According to ML-HSE06+SOC, the interface of In0.1875Ga0.8125As0.9375P0.0625 with AlGaAs (25% Al) (substrate: ZnSe(001)) (remark: this method failed a lab check) has a valence-band offset (first layer minus the second layer) of 0.19 eV.
At the ML-HSE06+SOC level, the interface of In0.25Ga0.75As0.3125P0.6875 with GaP (substrate: GaAs0.25P0.75(001)) (remark: this method failed a lab check) shows a valence-band offset (first layer minus the second layer) of 0.30 eV.
At the ML-HSE06+SOC level, the interface of In0.1875Al0.0625Ga0.75As with GaAs (substrate: GaAs(110)) (remark: this method failed a lab check) shows a valence-band offset (first layer minus the second layer) of 0.07 eV.
At the ML-HSE06+SOC level, the interface of CdSTe (25% Te) with InAs (substrate: InAs(001)) (remark: this method failed a lab check) shows a valence-band offset (first layer minus the second layer) of -0.63 eV.
At the ML-HSE06+SOC level, the interface of InAsP (50% P) with Zn0.125Cd0.875S0.625Se0.375 (substrate: GaAs(110)) (remark: this method failed a lab check) shows a valence-band offset (first layer minus the second layer) of 1.07 eV.
According to ML-HSE06+SOC, the interface of InAs with In0.4375Al0.5625As0.625P0.375 (substrate: InAs0.125P0.875(001)) (remark: this method failed a lab check) has a valence-band offset (first layer minus the second layer) of 0.46 eV.
According to ML-HSE06+SOC, the interface of ZnCdTe (87.5% Zn) with InGaSb (68.75% In) (substrate: In0.125Al0.875Sb(001)) (remark: this method failed a lab check) has a valence-band offset (first layer minus the second layer) of -0.79 eV.
According to ML-HSE06+SOC, the interface of InGaAs (68.75% In) with In0.1875Al0.625Ga0.1875As0.375Sb0.625 (substrate: InP(001)) (remark: this method failed a lab check) has a valence-band offset (first layer minus the second layer) of -0.30 eV.